These calculated values have been blurred a little, so none is exact

approximate HSE06 gives Ga on Hf's site next to La on Zr's site in HfZrO4 (space group Pc) (an ordered alloy) a binding energy (positive if they attract) (Ga_Hf(-1) + La_Zr(-1) → Ga_Hf–La_Zr(-2)) of 0 eV.
approximate r2SCAN gives the N_O-V_O pair with charge +1 in SiO2 (space group P3221) (α-quartz) (remark: r2SCAN's barrier changed by -0.33 eV from the smaller supercell to the larger, so it may not be converged in the cell's size; In r2SCAN a form with the empty site further from the guest, or the host further rearranged, lies up to 1.1 eV below the lowest compact form; The r2SCAN search in 72 sites also met a path whose top is at only about 3.4 eV) an energy barrier for diffusion (excluding formation) (in all three dimensions) of 4.11 eV.
approximate HSE06 gives a complex of phosphorus at a silicon site and a C_i interstitial in silicon a binding energy in the neutral charge state of 1.17 eV.
approximate HSE06 gives the Sr_Hf-Cu_i pair in m-HfO2 (remark: the host may rearrange around Sr_Hf–Cu_i(-3)) a binding energy of the complex formed via Sr_Hf(-2) + Cu_i(-1) → Sr_Hf–Cu_i(-3) of -0.16 eV.